amorphous Sb11Sn7Ge14In68 was studied in ML-r²SCAN (remark: a learned potential made the glass), where its dielectric constant κ (static) equals 28.